SnCuIn5Nb2Sr in Pmm2 was studied in ML-r2SCAN, where its Drude plasma energy ħΩ_p equals 2.9 eV.
Within ML-r2SCAN+rVV10 with HSE06 band edges, the β-W(110)/monoclinic ZrO2(110) interface (remark: this method failed a lab check) is found to have a Φ_Bn of 1.3 eV.
O substituting for F in TiSrF6 in R-3m was studied in ML-HSE06 (remark: further charges may be stable), where its (1+/0) donor level above the valence band equals 1.9 eV.
RhCo3TlSc6Mg6(001) in P1 was studied in ML-r2SCAN+rVV10, where its work function equals 3.5 eV.
Within ML-HSE06, SrHo2GeO6 in Pmc21 is found to have a total (electronic + ionic) dielectric constant of 14.
Within ML-r2SCAN, a-Al2O3-La2O3-Y2O3 (molar ratio 82:11:7) (remark: a learned potential made the glass) is found to have a static relative permittivity of 11.
Ba6Te5S in C2/m (at 300 K) was studied in ML-r2SCAN+rVV10, where its isotopically pure lattice thermal conductivity equals 4 W/mK.
Within ML-HSE06 + spin-orbit coupling, Hg0.5625Cd0.4375S0.625Se0.375/In0.125Al0.125Ga0.75As0.9375Sb0.0625 on ZnTe(001) (remark: this method failed a lab check) is found to have a hole barrier from Hg0.5625Cd0.4375S0.625Se0.375 into In0.125Al0.125Ga0.75As0.9375Sb0.0625 of -0.8 eV.
Within ML-r2SCAN, AlScZnS4 in Imma (at 300 K) is found to have an isotopically pure lattice thermal conductivity of 8 W/mK.
Ge/Cd0.0625Mg0.9375S0.75Se0.25, pseudomorphic on Si0.75Ge0.25(110) was studied in ML-HSE06 + spin-orbit coupling (remark: this method failed a lab check), where its electron barrier from Ge into Cd0.0625Mg0.9375S0.75Se0.25 equals 0.3 eV.
In2VNd in Cmcm was studied in ML-r2SCAN, where its resistivity ρ at 300 K equals 89 μΩ cm.
F substituting for O in TaLaBa2O6 in P21/c was studied in ML-HSE06 (remark: further charges may be stable), where its (1+/0) donor level above the valence band equals 5.0 eV.
BiOAt in P4/nmm (at 300 K) was studied in ML-r2SCAN+U, where its isotopically pure lattice thermal conductivity equals 2.0 W/mK.
Within ML-r2SCAN, a-SiO2–La2O3 (90.7 mol% SiO2, 9.3 mol% La2O3) (remark: a learned potential made the glass) is found to have a form. energy of -3.0 eV/atom.
MgSeS(100) in P21/c (from the bulk band edges) was studied in ML-r2SCAN+rVV10, where its ionization potential equals 5.7 eV.
Fm-3m Cu(100) on I4/mmm Cd3Te2(001) was studied in ML-r2SCAN+rVV10 (remark: this method failed a lab check), where its interface separation energy equals 1.3 J/m^2.